ML estimates for materials that may not exist (not calculations)

When the BaNb₄O₆(001) [P4/mmm]/Ta₂Se(001) [P4/nmm] interface is calculated with ML-r2SCAN+rVV10, the contact potential across the interface is -0.77 eV.
When the V₈N(110) [P4₂/mnm]/Ru(0001) [P6₃/mmc] interface is calculated with ML-r2SCAN+rVV10, the contact potential across the interface is -1.12 eV.
When the NiGe(001) [Pnma]/V₃B₂(201) [P4/mbm] interface is calculated with ML-r2SCAN+rVV10, the contact potential across the interface is 0.04 eV.
We ran ML-r2SCAN+rVV10 on the VIr₃(100) [Pm3̄m]/Sb(0001) [R3̄m] interface and found that its contact potential across the interface is 0.96 eV.